Compound, Theory, Remark, Result
amorphous Sb80Al20 oxide, ML-HSE06 hybrid DFT, a learned potential made the glass, estimated gap with tail states 3.58 eV
(SiO2)0.888(Al2O3)0.07(TiO2)0.043 glass, ML-HSE06 hybrid DFT, a learned potential made the glass, estimated gap with tail states 5.05 eV
(La2O3)0.623(Ga2O3)0.132(SrO)0.246 glass, ML-r2SCAN meta-GGA, a learned potential made the glass, estimated gap with tail states 3.65 eV
amorphous Sb18Se82, ML-r2SCAN+D3, a learned potential made the glass, estimated gap without tail states 1.12 eV
Ga33Se9S58 glass (at.%), ML-r2SCAN+D3, a learned potential made the glass, estimated gap without tail states 2.17 eV
Ge21As28Te10Se41 glass (at.%), ML-HSE06 hybrid DFT, a learned potential made the glass, estimated gap without tail states 1.86 eV
amorphous As59Sc21Y20 oxide, ML-HSE06 hybrid DFT, a learned potential made the glass, estimated gap with tail states 4.85 eV
amorphous Pb53Sb47 oxynitride with 36% N, ML-HSE06 hybrid DFT, a learned potential made the glass, estimated gap with tail states 2.49 eV
Si0.61Y0.39O0.96N0.56 glass, ML-r2SCAN meta-GGA, a learned potential made the glass, estimated gap with tail states 3.53 eV
amorphous As oxynitride with 17% N, ML-HSE06 hybrid DFT, a learned potential made the glass, estimated gap with tail states 3.46 eV
Ge12Se88 glass (at.%), ML-HSE06 hybrid DFT, a learned potential made the glass, estimated gap without tail states 2.31 eV
Si0.73Al0.25Y0.02O0.93N0.62 glass, ML-HSE06 hybrid DFT, a learned potential made the glass, estimated gap with tail states 4.55 eV
Si0.64Al0.36O0.95N0.58 glass, ML-HSE06 hybrid DFT, a learned potential made the glass, estimated gap with tail states 4.52 eV
(SiO2)0.612(TiO2)0.212(Al2O3)0.1(La2O3)0.076 glass, ML-r2SCAN meta-GGA, a learned potential made the glass, estimated gap with tail states 3.31 eV
Ge35Si12As16Se37 glass (at.%), ML-HSE06 hybrid DFT, a learned potential made the glass, estimated gap without tail states 1.77 eV
amorphous Se51Y49 oxynitride with 26% N, ML-r2SCAN meta-GGA, a learned potential made the glass, estimated gap with tail states 2.65 eV
amorphous Ge32Si10As5S47Se6, ML-HSE06 hybrid DFT, a learned potential made the glass, estimated gap without tail states 2.39 eV
(La2O3)0.368(Sc2O3)0.292(Ta2O5)0.226(SiO2)0.113 glass, ML-r2SCAN meta-GGA, a learned potential made the glass, estimated gap with tail states 4.08 eV
Ga8Ge20Si39As8Se25 glass (at.%), ML-HSE06 hybrid DFT, a learned potential made the glass, estimated gap without tail states 1.89 eV
(SiO2)0.823(Sc2O3)0.143(SrO)0.034 glass, ML-r2SCAN meta-GGA, a learned potential made the glass, estimated gap with tail states 4.38 eV
Ge28Si14Sb5Te14Se39 glass (at.%), ML-r2SCAN+D3, a learned potential made the glass, estimated gap without tail states 1.43 eV
Ge11Si11Sb38S40 glass (at.%), ML-r2SCAN+D3, a learned potential made the glass, estimated gap without tail states 1.43 eV
Ge18Sb15Se67 glass (at.%), ML-HSE06 hybrid DFT, a learned potential made the glass, estimated gap without tail states 2.20 eV
amorphous Ta45Si37Y18 oxynitride with 40% N, ML-HSE06 hybrid DFT, a learned potential made the glass, estimated gap with tail states 3.45 eV